A fitted model's guesses for real and hypothetical materials (not calculations):

zinc oxide (000-1) covered by Mo3Ga was studied in ML-r²SCAN, where its interfacial energy equals 0.73 J/m2. TaMoN on InAlAs2(001) was studied in ML-r²SCAN, where its interfacial energy equals 0.37 J/m2. Within ML-r²SCAN, N-terminated diamond(110) covered by Rh3Se8 is found to have an interfacial energy of 5.07 J/m2. Ag3Sn on ZnSe(110) was studied in ML-r²SCAN, where its interfacial energy equals 0.67 J/m2. O-terminated diamond(110) covered by Nb4N5 was studied in ML-r²SCAN, where its interfacial energy equals -1.48 J/m2. YAu on BAs(110) was studied in ML-r²SCAN, where its interfacial energy equals -0.26 J/m2. TiCu2Al on ZnO(10-10) was studied in ML-r²SCAN, where its interfacial energy equals -0.83 J/m2. 3C-SiC(001) covered by europium was studied in ML-r²SCAN, where its interfacial energy equals 0.99 J/m2. Within ML-r²SCAN, Cd2SeTe(110) covered by pentatantalum trisilicide is found to have an interfacial energy of 1.43 J/m2. 4H-SiC(0001) covered by ZrPt3 was studied in ML-r²SCAN, where its interfacial energy equals 1.25 J/m2. AlGaN2(000-1) covered by ScPd2Ga was studied in ML-r²SCAN, where its interfacial energy equals 0.63 J/m2. ScGa2 on Si(110) was studied in ML-r²SCAN, where its interfacial energy equals 0.66 J/m2. Within ML-r²SCAN, SiGe(110) covered by lanthanum disilicide is found to have an interfacial energy of 0.72 J/m2. AlGaN2(0001) covered by chromium was studied in ML-r²SCAN, where its interfacial energy equals 1.81 J/m2. Within ML-r²SCAN, aluminum phosphide (001) covered by pentatungsten trisilicide is found to have an interfacial energy of 1.63 J/m2. Within ML-r²SCAN, boron arsenide (001) covered by scandium phosphide is found to have an interfacial energy of 0.88 J/m2. zinc oxide (10-10) covered by cobalt distannide was studied in ML-r²SCAN, where its interfacial energy equals 0.77 J/m2. Within ML-r²SCAN, H-terminated diamond(001) covered by Hf2Ga is found to have an interfacial energy of 1.92 J/m2. silicon(111) covered by RhGa was studied in ML-r²SCAN, where its interfacial energy equals 0.26 J/m2. Within ML-r²SCAN, CdZnTe2(110) covered by manganese monosilicide is found to have an interfacial energy of 2.17 J/m2. InAlAs2(001) covered by zinc was studied in ML-r²SCAN, where its interfacial energy equals 0.52 J/m2. Within ML-r²SCAN, Zr3Cu4Si2 on 3C-SiC(110) is found to have an interfacial energy of 1.92 J/m2. Within ML-r²SCAN, Ga2AsP(110) covered by Sc2Pt is found to have an interfacial energy of -0.41 J/m2. silicon(001) covered by Ag3Sn, with segregated S was studied in ML-r²SCAN, where its interfacial energy equals 0.67 J/m2. Within ML-r²SCAN, Pt3Sn on In2AsP(001) is found to have an interfacial energy of 0.23 J/m2. Within ML-r²SCAN, c-BN(110) covered by dimolybdenum nitride is found to have an interfacial energy of 3.56 J/m2. Within ML-r²SCAN, zinc sulfide (110) covered by TaRu is found to have an interfacial energy of 0.70 J/m2. 3C-SiC(001) covered by scandium was studied in ML-r²SCAN, where its interfacial energy equals 0.21 J/m2. Cu3Se2 on O-terminated diamond(110) was studied in ML-r²SCAN, where its interfacial energy equals 1.99 J/m2. gallium phosphide (001) covered by yttrium dodecaboride was studied in ML-r²SCAN, where its interfacial energy equals 1.41 J/m2. Within ML-r²SCAN, gallium nitride (000-1) covered by niobium-germanium is found to have an interfacial energy of 0.66 J/m2. gallium antimonide (001) covered by HfNi2Ga was studied in ML-r²SCAN, where its interfacial energy equals 0.71 J/m2.